Machine-learning estimates, not calculations

Formula  Method  Remark  Interface separation energy [J m-2]
R$\bar{3}$m NaYS$_{2}$ (10$\bar{1}$4) covered by Fm$\bar{3}$m MgS (100)  surrogate r²SCAN+rVV10  -  0.4
P6$_{3}$/mmc Ta$_{4}$AlC$_{3}$ (0001) covered by Fm$\bar{3}$m LaMg$_{3}$ (100)  surrogate r²SCAN+rVV10  -  2.4
Fm$\bar{3}$m NaCl (100) covered by R$\bar{3}$ YI$_{3}$ (0001)  surrogate r²SCAN+rVV10  -  0.2
P4/mmm MnPt(001) on Pmmn CuTe(001)  surrogate r²SCAN+rVV10  -  1.7
Pnma ThSe$_{2}$ (100) covered by Fm$\bar{3}$m HoAs (100)  surrogate r²SCAN+rVV10  this method failed a lab check: work of separation  0.6
Pnnm CrB4(001) on P6322 Ni3N(0001)  surrogate r²SCAN+rVV10  -  5.2
I4/m Ti$_{4}$O$_{5}$ (001) covered by P4/mmm CuAu (001)  surrogate r²SCAN+rVV10  -  1.8
Fm$\bar{3}$m Ir$_{2}$P (110) covered by I4/mcm Zr$_{2}$Si (001)  surrogate r²SCAN+rVV10  -  4.7
P4$_{2}$/mnm GeO$_{2}$ (100) covered by P6$_{3}$/mmc Ti$_{2}$GaN (10$\bar{1}$0)  surrogate r²SCAN+rVV10  this method failed a lab check: work of separation  2.1
Pm$\bar{3}$m TiRu (111) covered by P6$_{3}$/mcm Nb$_{5}$N$_{6}$ (0001)  surrogate r²SCAN+rVV10  -  4
Fm-3m Pd(100) on P6/mmm NbAu2(10-10)  surrogate r²SCAN+rVV10  -  5.4
Fm-3m SrSe(100) on F-43m CdSe(100)  surrogate r²SCAN+rVV10  -  0.7
Pnma Ca$_{2}$Si (001) covered by R$\bar{3}$m NaHoS$_{2}$ (10$\bar{1}$1)  surrogate r²SCAN+rVV10  -  1.1
Fm$\bar{3}$m NiO (100) covered by P$\bar{6}$2m TaN (10$\bar{1}$0)  surrogate r²SCAN+rVV10  this method failed a lab check: work of separation  1.7
R$\bar{3}$c Ga$_{2}$O$_{3}$ (01$\bar{1}$2) covered by P6$_{3}$/mmc Be (10$\bar{1}$1)  surrogate r²SCAN+rVV10  this method failed a lab check: work of separation  2.5
tetragonal BaSrTi2O6(100) [perovskite (110)]/orthorhombic perovskite LaCrO3(100)  surrogate r²SCAN+rVV10  -  3
F$\bar{4}$3m CdS (111)A covered by R$\bar{3}$m RbTmS$_{2}$ (0001)  surrogate r²SCAN+rVV10  -  0.3
Pm-3n Nb3Au(111) on P63mc ZnS(10-10) [4H polytype]  surrogate r²SCAN+rVV10  this method failed a lab check: work of separation  2.2
Fm$\bar{3}$m Rh (111) covered by I4/mcm Zr$_{2}$Si (101)  surrogate r²SCAN+rVV10  -  4.8
R-3m Bi(0001) on I4/m Nb21S8(110)  surrogate r²SCAN+rVV10  -  2.3
Im-3m Li(110) on Fm-3m ScB12(110)  surrogate r²SCAN+rVV10  -  3
I4$_{1}$/amd Sn (110) covered by Pm$\bar{3}$m HoRh (111)  surrogate r²SCAN+rVV10  -  3
P21/c Pb2O3(10-1) on I41/amd TaBO4(110)  surrogate r²SCAN+rVV10  -  1.4
P6$_{3}$/mmc Dy (0001) covered by P6$_{3}$/mmc Hf (0001)  surrogate r²SCAN+rVV10  -  3
P6/mmm LaCu2(0001) on P4/mmm NbIr(101)  surrogate r²SCAN+rVV10  -  3.3
Im$\bar{3}$m W (111) covered by P$\bar{6}$m2 WC (10$\bar{1}$1)  surrogate r²SCAN+rVV10  -  5.9
R$\bar{3}$m Sr$_{3}$P$_{2}$O$_{8}$ (01$\bar{1}$2) covered by P4/mmm TiAl (001)  surrogate r²SCAN+rVV10  this method failed a lab check: work of separation  1.1
I4/mmm In (101) covered by C2/m NbAs$_{2}$ (001)  surrogate r²SCAN+rVV10  -  2
Pm$\bar{3}$m YMg (110) covered by Cmcm ScGe$_{2}$ (021)  surrogate r²SCAN+rVV10  -  2.8
P4$_{2}$/mnm IrO$_{2}$ (100) covered by P6/mmm YCu$_{5}$ (10$\bar{1}$0)  surrogate r²SCAN+rVV10  -  4.3
F$\bar{4}$3m InSb (111)A covered by Fddd RuAl$_{2}$ (001)  surrogate r²SCAN+rVV10  -  1.6
F$\bar{4}$3m BeTe (100) covered by I$\bar{4}$2d MgSiAs$_{2}$ (001)  surrogate r²SCAN+rVV10  -  1.6